Compound; Theory; Remark; Result
Ni3Bi on amorphous SiO2; ML-r2SCAN; a learned potential made the glass; unrelaxed work of separation 0.04 J/m²
GaS (0001) (P6_3/mmc)/Bi2Te3 (0001) (R-3m) interface; ML-r²SCAN+rVV10 with HSE06 band edges; -; valence offset (film less substrate) -0.71 eV